Surrogate-model predictions

sinoite (Si2N2O), antimony-vacancy pair (Sb(Si)–V(O)) | surrogate HSE06 (remark: shallow levels aren't counted) | transition level above valence band (-1/-2) 5.76 eV
monoclinic HfO2 (#14), scandium-silicon pair (Sc(Hf)–Si(Hf)) | ML-HSE06 (remark: shallow levels aren't counted) | transition level above valence band (+2/+1) 0.26 eV
monoclinic Ga2O3, barium-chlorine pair (Ba(Ga)–Cl(i)) | estimated HSE06 (remark: shallow levels aren't counted) | transition level above valence band (+1/0) 0.97 eV
h-BN, strontium-nitrogen pair (Sr(B)–N(i)) | surrogate HSE06 (remark: shallow levels aren't counted) | transition level above valence band (-2/-3) 5.16 eV
zinc-blende Si0.5Ge0.5, boron-beryllium pair (B(Ge)–Be(i)), chemically ordered alloy | surrogate HSE06 (remark: shallow levels aren't counted) | transition level above valence band (+1/-1) 0.65 eV
zinc-blende InP (F-43m), Re on In's site next to interstitial Ni | surrogate HSE06 (remark: shallow levels aren't counted) | transition level above valence band (+1/0) 0.99 eV
β-Si3N4 (P63/m), I on N's site next to a vacancy of Si | ML-HSE06 (remark: shallow levels aren't counted) | transition level above valence band (0/-2) 3.17 eV
zinc-blende CdTe (F-43m), Hf on Cd's site next to interstitial Li | estimated HSE06 (remark: shallow levels aren't counted) | transition level above valence band (+3/+1) 1.12 eV
α-quartz SiO2 (#154), hafnium-rhenium pair (Hf(Si)–Re(Si)) | ML-predicted HSE06 (remark: shallow levels aren't counted) | transition level above valence band (+1/0) 4.21 eV
tetragonal HfSiO4 (#141), tungsten-sodium pair (W(Hf)–Na(i)) | ML-HSE06 (remark: shallow levels aren't counted) | transition level above valence band (-2/-3) 6.34 eV
monoclinic ZrO2 (#14), tin-vacancy pair (Sn(Zr)–V(Zr)) | ML-predicted HSE06 (remark: shallow levels aren't counted) | transition level above valence band (-2/-4) 2.03 eV
diamond cubic Si (Fd-3m), Zn on Si's site next to interstitial N | estimated HSE06 (remark: shallow levels aren't counted) | transition level above valence band (0/-1) 0.48 eV
4H-SiC (P63mc), P on C's site next to interstitial Cr | ML-predicted HSE06 (remark: shallow levels aren't counted) | transition level above valence band (+3/+2) 0.56 eV
cubic C (#227), sulfur-chromium pair (S(C)–Cr(i)) | ML-estimated HSE06 (remark: shallow levels aren't counted) | transition level above valence band (-1/-2) 5.28 eV
alpha-Al2O3, niobium-yttrium pair (Nb(Al)–Y(Al)) | surrogate HSE06 (remark: shallow levels aren't counted) | transition level above valence band (0/-1) 6.9 eV
2H-WSe2, beryllium-nickel pair (Be(i)–Ni(i)) | surrogate HSE06 (remark: shallow levels aren't counted) | transition level above valence band (+2/+1) 0.78 eV